tetragonal Th5Pd4Cd (P4/m) / ML-DFT (r2SCAN) / shear modulus: 22.2 GPa
monoclinic MgGe2VO6 (P2_1/c) / ML-r2SCAN+U / shear modulus: 66 GPa
triclinic Li4Zn5O10 (P1) / ML-r2SCAN+U / shear modulus: 28.1 GPa
tetragonal BaZnSbH (P4/nmm) / ML-DFT (r2SCAN) / shear modulus: 22.6 GPa
SrTa2O3(AsO4)2 (R-3m) / ML-DFT (r2SCAN) / shear modulus: 54 GPa
tetragonal Ti2Si (I4/mcm) / ML-DFT-PBEsol / shear modulus: 108 GPa
TiZnGaAl (Pmmm) / ML-DFT-PBEsol / shear modulus: 84 GPa
rhombohedral Mg3Rh2O6 (R-3) / ML-DFT (r2SCAN) / shear modulus: 87 GPa
orthorhombic Y4PdSe2S (Amm2) / ML-DFT (r2SCAN) / shear modulus: 42.5 GPa
orthorhombic Cu3Nb2N3S (Cmcm) / ML-r2SCAN+rVV10 / shear modulus: 70 GPa
orthorhombic MgZnGeO4 (Iba2) / ML-DFT (r2SCAN) / shear modulus: 77 GPa
orthorhombic CsIn2F7 (Cmmm) / ML-r2SCAN+rVV10 / shear modulus: 32.4 GPa